Surrogate-model predictions

Task: estimate the ML-estimated HSE06 result for Be occupying one In site paired with Si on the In sublattice at nearest-neighbour distance in bixbyite In2O3 [Ia-3].
Answer: binding energy for E_F pinned at mid-gap 0.64 eV

Task: estimate the ML-estimated HSE06 result for the first-neighbour pair formed by the Ba_Zr substitutional defect and the La-on-Zr substitution in monoclinic ZrO2 [P21/c].
Answer: binding energy (positive if they attract) (Ba_Zr(-2) + La_Zr(-1) → Ba_Zr–La_Zr(-3)) -0.09 eV

Task: estimate the surrogate HSE06 result for a nearest-neighbor pair of interstitial F and B substituting for Al in corundum (Al2O3).
Answer: neutral complex dissociation energy 0.92 eV

Task: estimate the estimated HSE06 result for Y at a Ga site beside N replacing an O atom in crystalline InGaZnO4, with Ga and Zn ordered in rows.
Answer: binding energy when E_F lies at the conduction band's bottom -0.2 eV

Task: estimate the surrogate HSE06 result for substitutional S on the Te sublattice paired with a Co interstitial in zinc-blende ZnTe.
Answer: E_B (neutral) 0.23 eV

Task: estimate the ML-predicted HSE06 result for Se at a site normally held by O directly beside Ta substituting for Hf in monoclinic HfO2.
Answer: binding energy (positive if they attract) (Se_O(+4) + Ta_Hf(+1) → Se_O–Ta_Hf(+5)) -0.77 eV

Task: estimate the estimated HSE06 result for a complex of a K_Zr substitution and substitutional zinc on the hafnium sublattice in HfZrO4 [Pc] (an ordered alloy).
Answer: binding energy (positive if they attract) (K_Zr(-1) + Zn_Hf(-2) → K_Zr–Zn_Hf(-3)) 0.96 eV

Task: estimate the surrogate HSE06 result for C on Si's site next to Mo on C's site in 4H-SiC [P63mc].
Answer: charge-neutral pair binding energy 2.26 eV

Q: What does surrogate HSE06 give for the 1NN complex of one Ni atom in an interstitial position with interstitial F in diamond cubic Si [Fd-3m]?
A: The neutral binding energy is 0.21 eV.

Q: What does ML-estimated HSE06 give for Si on the B site beside a Se atom occupying a N site in bulk hexagonal BN?
A: The binding energy with the Fermi level at the conduction band's bottom is 1.48 eV.

Q: What does ML-predicted HSE06 give for a complex of C on the Ga site and interstitial Li in wurtzite GaN [P63mc]?
A: The Fermi-level-dependent binding energy at mid-gap is 0.32 eV.

Task: estimate the ML-HSE06 result for the Be_W-Mo_W complex in bulk 2H-WSe2.
Answer: defect-pair binding energy for Be_W(-3) + Mo_W(0) → Be_W–Mo_W(-3) -0.12 eV

Q: What does estimated HSE06 give for a Ge atom occupying a Sn site next to substitutional Na on the Sn sublattice in litharge-type SnO?
A: The E_B (neutral) is 0.08 eV.

Task: estimate the surrogate HSE06 result for O on the As sublattice as a nearest neighbour of In on the Al sublattice in zinc-blende AlAs [F-43m].
Answer: binding energy (positive if they attract) (In_Al(0) + O_As(+1) → In_Al–O_As(+1)) 0.43 eV

Q: What does ML-estimated HSE06 give for the Al_Ga-Ni_Ga complex in beta-Ga2O3 [C2/m]?
A: The binding energy (positive if they attract) (Fermi level at the host's own trapped hole's level) is -0.04 eV.

Task: estimate the ML-predicted HSE06 result for a complex of Na replacing an Y atom and Zn replacing an Y atom in bixbyite Y2O3.
Answer: binding energy at E_F = the conduction band's bottom -0.95 eV

Q: What does estimated HSE06 give for Zn substituting for In directly beside one N atom in an interstitial position in zinc-blende InP?
A: The binding energy of the neutral pair is 1.33 eV.

Task: estimate the ML-predicted HSE06 result for a complex of silver in place of one silicon atom and tin in place of one germanium atom in zinc-blende SiGe (an ordered alloy).
Answer: binding energy (positive if they attract) (Ag_Si(-1) + Sn_Ge(0) → Ag_Si–Sn_Ge(-1)) 0.2 eV

Task: estimate the surrogate HSE06 result for S substituting for N and a single Re atom replacing Al side by side in wurtzite AlN.
Answer: stabilization energy of the pair in Re_Al(0) + S_N(+1) → Re_Al–S_N(+1) 0.54 eV

Q: What does ML-predicted HSE06 give for lutetium at a zinc site next to magnesium in place of one zinc atom in zinc-blende ZnSe?
A: The energy released by the reaction Lu_Zn(+1) + Mg_Zn(0) → Lu_Zn–Mg_Zn(+1) is 0.06 eV.

Q: What does ML-estimated HSE06 give for a complex of I on the As sublattice and N occupying one As site at nearest-neighbour separation in zinc-blende GaAs [F-43m]?
A: The binding energy, neutral complex from neutral partners is 0.36 eV.

Task: estimate the estimated HSE06 result for the nearest-neighbour pair of Zn at a site normally held by Sr and Be at a site normally held by Sr in antiferrodistortive SrTiO3.
Answer: binding energy associated with Be_Sr(0) + Zn_Sr(-2) → Be_Sr–Zn_Sr(-2) 0.2 eV

Task: estimate the estimated HSE06 result for a nearest-neighbor pair of a N interstitial and a Be_C substitution in diamond.
Answer: Fermi-level-dependent binding energy at the conduction band's bottom -1.21 eV

Task: estimate the surrogate HSE06 result for Ge at a site normally held by Be adjacent to Ti at a site normally held by Be in wurtzite BeO.
Answer: binding energy of the complex formed via Ge_Be(+2) + Ti_Be(0) → Ge_Be–Ti_Be(+2) 0.43 eV